Crystal & Symmetry & Method & Result \\
\hline
pyrite-type magnesium fluoride & - & ML-r²SCAN & elastic constant (C12) 75 GPa \\
CuGeAs$_2$ & R3m, No. 160 & ML-r²SCAN & volume 21.0 Å³ per atom \\
Zr$_4$Sc$_2$TaBiO$_2$ & P4/mmm, No. 123 & ML-r²SCAN & reflectance (550 nm) 51.9 % \\
Sb(N$_3$)Cl$_4$ & P2$_1$/c, No. 14 & ML-r²SCAN+rVV10 shifted to the HSE06 gap & birefringence at long wavelengths 0.095 \\
La$_3$Co$_6$CuPd$_2$ & R3m, No. 160 & ML-r²SCAN & lowest plasma frequency 1.78 eV \\
magnetoplumbite-type CA6 & - & ML-HSE06 & reflectance below the gap 0.072 \\
TaNb8Sn2Mo3Au2 & P-6m2 & ML-r²SCAN & reflectance (650 nm) 59.4 % \\
C10H12ClNO & P-1 & ML-r²SCAN+rVV10 shifted to the HSE06 gap & refractive index at long wavelengths 1.75 \\